Approximate values from a learned model for materials that may not exist (not calculations)

With ML-r²SCAN with HSE06 band edges, we obtain for a Cl atom occupying an O lattice site (ClO) in Li1 Nb1 O1 Se2 Sr1 (space group P2₁/m, #11) (remark: further charges may be stable) a (+/0) charge transition level above the VBM of 0.7 eV.
With ML-r²SCAN+rVV10, we obtain for a-Ge₅₆Sb₁₈Se₂₆ (remark: a learned potential made the glass) a formation energy of 0.0 eV atom⁻¹.